Estimated by a model fitted to DFT

Li2S (111)/Ag2SiS3 (10-1)
functional: surrogate r2SCAN+rVV10
work of separation (WoS): 0.39 J/m^2

LiB3O5 (100)/Bi2Sn2O7 (110)
functional: surrogate r2SCAN+rVV10
work of separation (WoS): 0.83 J/m^2

MoP2 (010)/Dy (0001)
functional: surrogate r2SCAN+rVV10
work of separation (WoS): 3.33 J/m^2

CaTiO3 (100)/Au2O3 (010)
functional: surrogate r2SCAN+rVV10
work of separation (WoS): 2.18 J/m^2

Re (0001)/SiO2 (101) (P41212)
functional: surrogate r2SCAN+rVV10
remark: this method failed a lab check: work of separation
work of separation (WoS): 2.62 J/m^2

I4/mcm W2B(101) on I4/mmm WSi2(001)
functional: surrogate r2SCAN+rVV10
work of separation (WoS): 4.71 J/m^2

Rh (110)/BaMoO3 (111)
functional: surrogate r2SCAN+rVV10
work of separation (WoS): 3.7 J/m^2

monoclinic MoO2 (100)/TiAl3 (101)
functional: surrogate r2SCAN+rVV10
work of separation (WoS): 2.74 J/m^2

Pnma MoGe2(101) on P42/mnm TiO2(110)
functional: surrogate r2SCAN+rVV10
remark: this method failed a lab check: work of separation
work of separation (WoS): 1.02 J/m^2

CdCN2 (01-12)/Cr2O3 (01-12)
functional: surrogate r2SCAN+rVV10
work of separation (WoS): 1.03 J/m^2

ScAl3 (100)/ThNi2 (10-11)
functional: surrogate r2SCAN+rVV10
work of separation (WoS): 3.19 J/m^2

Cu (110)/LiI (111)
functional: surrogate r2SCAN+rVV10
remark: this method failed a lab check: work of separation
work of separation (WoS): 0.83 J/m^2

Cmcm NiB(111) on I-42m Ag2BaGeS4(110)
functional: surrogate r2SCAN+rVV10
remark: this method failed a lab check: work of separation
work of separation (WoS): 1 J/m^2

film of Ga (010) on CeO2 (111)
functional: surrogate r2SCAN+rVV10
remark: this method failed a lab check: a work of adhesion's change between two substrates
interfacial cleavage energy: 1.62 J/m^2

Cu (100)/NbP (101)
functional: surrogate r2SCAN+rVV10
work of separation (WoS): 3.09 J/m^2

TiAl(101) on TiSi2(111) (C54 structure)
functional: surrogate r2SCAN+rVV10
remark: this method has passed no lab check, and failed one on pairs that react
interfacial cleavage energy: 3 J/m^2